Values estimated by a neural network for possibly hypothetical materials (not calculations):

| Compound | Method | Remark | Work of separation [J/m²] |
|---|---|---|---|
| F-43m BeS(110) on P-4m2 CdZnTe2(100) [zincblende (110)] | ML-r2SCAN+rVV10 | this method failed a lab check | 0.17 |
| Pa-3 PtP2(100) on P-4m2 AlInAs2(100) [zincblende (110)] | ML-r2SCAN+rVV10 | this method failed a lab check | 1.53 |
| Ti(10-10) deposited on SrCO3(101) | ML-r2SCAN+rVV10 | this method failed a lab check | 1.22 |
| YPt2(110) deposited on MgBr2(0001) | ML-r2SCAN+rVV10 | this method failed a lab check | 0.37 |
| cubic CdS(100) deposited on Pb2OClF(010), lattice match 2 | ML-r2SCAN+rVV10 | this method failed a lab check | 0.51 |
| LaOBr(001) deposited on CdZnTe2(100) [zincblende (110)] | ML-r2SCAN+rVV10 | this method failed a lab check | 0.17 |
| TiS2(0001) deposited on MgPdF6(01-12) | ML-r2SCAN+rVV10 | this method failed a lab check | 0.23 |
| RuAl(110) deposited on PrAlO3(11-20) | ML-r2SCAN+rVV10 | this method failed a lab check | 1.70 |
| Li3NbO4(110) deposited on LaP(100) | ML-r2SCAN+rVV10 | this method failed a lab check | 0.65 |
| hexagonal MoTe2(0001) deposited on Ta3N5(001) | ML-r2SCAN+rVV10 | this method failed a lab check | 0.56 |
| Fm-3m Au(100) on P-3m1 SrZn2As2(0001) | ML-r2SCAN+rVV10 | this method failed a lab check | 1.47 |
| rhombohedral LaAlO3(01-12) deposited on Fe(100) | ML-r2SCAN+rVV10 | this method failed a lab check | 1.82 |
| Fm-3m CaF2(111) on Pm-3m TbHg(110) | ML-r2SCAN+rVV10 | this method failed a lab check | 1.02 |
| Pmc21 ScAlN2(010) [wurtzite (10-10)] on F-43m InSb(110) | ML-r2SCAN+rVV10 | this method failed a lab check | 1.01 |
| YPt2(100) deposited on TiC(100) | ML-r2SCAN+rVV10 | this method failed a lab check | 2.51 |
| PbSe(100) deposited on La2O2Se(01-11) | ML-r2SCAN+rVV10 | this method failed a lab check | 0.60 |